Estimates for ideal, clean interfaces

At the surrogate r²SCAN+rVV10 level, Fdd2 Ba3P4(110) on P63mc indium nitride (11-20) shows a work of separation per unit area of 1.13 J/m².